Surrogate-model predictions

R-3m MgAl₂Se₄(0001) with a P6/mmm YCo₅(0001) overlayer was studied in surrogate r²SCAN+rVV10 (remark: this method failed a lab check: work of separation), where its interface separation energy equals 0.96 J/m^2.

Within surrogate r²SCAN+rVV10, Im-3m Fe(100) with a P4/mmm Ba₂Nb₅O₉(001) overlayer is found to have an interface separation energy of 3.15 J/m^2.